compound & space group & system & theory & impurity solution energy relative to its pure element [eV] \\
\hline
cubic metallic rhodium & Fm-3m, #225 & V as a dilute alloying solute & ML-DFT (r2SCAN) & -1.73 \\
fcc elemental chromium & - & Ta as a dilute alloying solute & ML-DFT (r2SCAN) & 0.58 \\
cubic wolfram & Im-3m, #229 & Ba as a dilute alloying solute & ML-DFT (r2SCAN) & 7.27 \\
cubic iridium & Fm-3m, #225 & Ti as a dilute alloying solute & ML-DFT (r2SCAN) & -2.86 \\
cubic elemental manganese & I-43m, #217 & Pd as a dilute alloying solute & ML-DFT (r2SCAN) & -0.81 \\
bct indium metal & - & Si as a dilute alloying solute & ML-DFT (r2SCAN) & 1.24 \\
cubic zirconium & Im-3m, #229 & Si as a dilute alloying solute & ML-DFT (r2SCAN) & -1.00 \\
Mo & Im-3m & dilute Hf solute & ML-DFT (r2SCAN) & -0.46 \\
tetragonal elemental magnesium & I4/mmm, #139 & Ga as a dilute alloying solute & ML-DFT (r2SCAN) & -0.26 \\
hexagonal hafnium metal & P63/mmc, #194 & Pd as a dilute alloying solute & ML-DFT (r2SCAN) & -0.31 \\
rhombohedral arsenic & R-3m, #166 & Fe as a dilute alloying solute & ML-r2SCAN+rVV10 & 1.23 \\